Estimates, from a fitted model

Columns: ML-estimated room-temperature thermal conductivity [W/m·K]; ML-estimated enthalpy of formation [eV/atom]; ML-estimated Debye temperature [kelvin]
Zr1.12Rh0.196Ir0.784Sb0.9 = 6.1 -1.03 291
cerium nitride (Ce₃N₄) = 4.6 -1.65 374
ZrSAs = 4.6 -1.38 387
AlSe = 14 -0.98 243
CdN2F8 = 1.1 -1.04 194
rubidium silver iodide (RbAg₂I₃) = 0.16 -0.78 94.8
BrCl₅ = 1.0 -0.14 142
aluminum tin fluoride (Al₃SnF₁₃) = 5.5 -3.52 501
CoSbSe3 = 1.6 -0.31 209
HfO4Sn = 13 -2.93 498
Ca5Al2P6 = 2.4 -1.19 409
Zr1.02Li0.1Rh0.98Si0.9 = 7.0 -1.08 384
indium tin selenide (InSnSe₃) = 0.9 -0.50 173
CdH2Se2O8 = 1.6 -0.99 281
Ba0.71Mn0.29Se = 1.4 -1.93 205
GaSiTe₃ = 1.1 -0.30 184
lithium mercury iron fluoride (LiHgFeF₆) (P3̄1c, #163) = 1.7 -2.33 276
Sr4SeO3 = 4.4 -2.88 329
H₆I₃N = 1.0 -0.36 145
C₁₂Cl₁₀O = 2.1 -0.15 192
CdS₀.₇₅Te₀.₂₅ = 3.4 -0.69 194
Ag₅Se₂Cl = 0.26 -0.25 145
Li3B7O11.4Pb0.6 = 2.9 -2.53 507
Eu₃Ge₂P₄ = 2.5 -1.00 281
sodium silver sulfide (NaAgS) (Pnma, #62) = 0.8 -0.70 254
Fe2Si0.5Ge0.5O4 = 2.7 -1.96 491
Ba9Ge3BiI6Cl3 = 0.49 -1.80 150
erbium silver sulfide (ErAgS₂) = 1.1 -1.52 223
Ba₂Co₃Sb₂O₂ = 2.2 -1.21 244
zirconium antimonide (Zr₃Sb₄) = 5.0 -0.80 281
Cs₃Sb₂I₆Cl₃ = 0.28 -1.16 121
cesium thallium iodide (CsTlI₂) = 0.37 -1.18 94.0